Surrogate-model predictions

Compound, Method, Remark, Work of separation W_sep [J m-2]
I4/mmm Mn2Au(001) on P6/mmm NbB2(10-11), estimated r2SCAN+rVV10, -, 3.48
body-centered cubic Mo(110) deposited on cubic BaS(100), estimated r2SCAN+rVV10, this method failed a lab check: work of separation, 1.2
orthorhombic TiGe2(111) deposited on bct In(101), estimated r2SCAN+rVV10, -, 1.08
Hf(0001) on a Zr-terminated ZrB2(0001) (aluminium diboride type) substrate, estimated r2SCAN+rVV10, "this method has passed no lab check, and failed one on pairs that react", 3.91
tetragonal HfH2(112) deposited on cubic antiperovskite Na3OCl(100), estimated r2SCAN+rVV10, this method failed a lab check: work of separation, 1.98
tetragonal TiAl(110) deposited on oP10-CrB4(101), estimated r2SCAN+rVV10, -, 4.32
rhombohedral B13C2(01-15) deposited on face-centered cubic Rh(111), estimated r2SCAN+rVV10, -, 4.67
F-43m CdTe(110) on P212121 BeO2H2(001), estimated r2SCAN+rVV10, -, 0.35
rhombohedral MgPSe3(0001) deposited on rhombohedral Ge4As2Te7(0001), estimated r2SCAN+rVV10, -, 0.23
Mn5Si3-type Ti5Si3(0001) deposited on tetragonal PdHg(110), estimated r2SCAN+rVV10, -, 2.99
D0a Cu3Al(001) deposited on orthorhombic Ru5Si3(010), estimated r2SCAN+rVV10, -, 4.21
monoclinic CoGe(110) deposited on tetragonal FePt(001), estimated r2SCAN+rVV10, -, 3.9
FeB-type ZrGe(110) deposited on tetragonal Pt2Si(112), estimated r2SCAN+rVV10, -, 3.05
cubic PtP2(100) deposited on cubic SiGe(110), estimated r2SCAN+rVV10, -, 2.41
CsCl-type YAg(111) deposited on monoclinic In2Ge2O7(010), estimated r2SCAN+rVV10, this method failed a lab check: work of separation, 3.13
rhombohedral NiS(11-20) deposited on TiAl3-type NbGa3(101), estimated r2SCAN+rVV10, -, 1.74
trigonal Ti3O(10-11) deposited on trigonal CaMg2As2(10-11), estimated r2SCAN+rVV10, this method failed a lab check: work of separation, 1.77
cubic ScAl3(100) deposited on hexagonal AuSn(10-11), estimated r2SCAN+rVV10, -, 2.29
Mo(110) on a LaOBr(001) (matlockite type) substrate, estimated r2SCAN+rVV10, this method failed a lab check: a work of adhesion's change between two substrates, 0.61
body-centered cubic Ta(100) deposited on WC-type ZrTe(11-20), estimated r2SCAN+rVV10, -, 2.64
trigonal Co2AlSi2(0001) deposited on tetragonal TiAl3(101), estimated r2SCAN+rVV10, -, 3.07
hexagonal Pt2B(0001) deposited on cubic TlBr(110), estimated r2SCAN+rVV10, this method failed a lab check: work of separation, 1.08
hexagonal Co(10-10) deposited on cubic KZnF3(110), estimated r2SCAN+rVV10, this method failed a lab check: work of separation, 0.89
hexagonal ScB2(0001) deposited on trigonal La2O2Se(0001), estimated r2SCAN+rVV10, this method failed a lab check: work of separation, 1.83